{"compound": "C4H12N2O6V2", "space_group": "P-1", "method": "ML-r²SCAN+U", "hole mass [m_e]": 10.8}
{"compound": "CrF4", "space_group": "I41md", "method": "ML-r²SCAN+U", "hole mass [m_e]": 13.3}
{"compound": "SbI3Br2F6", "space_group": "P-1", "method": "ML-r²SCAN+rVV10", "hole mass [m_e]": 2.47}
{"compound": "Sr3As4Te4", "space_group": "P21/c", "method": "ML-r²SCAN+rVV10", "hole mass [m_e]": 0.91}
{"compound": "Cd3Fe2W2O12", "space_group": "R3m", "method": "ML-r²SCAN+U", "hole mass [m_e]": 3.01}
{"compound": "ordered Cd0.75Zn0.25Se", "space_group": "P-43m", "method": "ML-r2SCAN", "hole mass [m_e]": 0.74}
{"compound": "MnGa2TeO8", "space_group": "Cmmm", "method": "ML-r²SCAN+U", "hole mass [m_e]": 1.98}
{"compound": "CdS2O6F2", "space_group": "P-3", "method": "ML-r²SCAN+rVV10", "hole mass [m_e]": 4.6}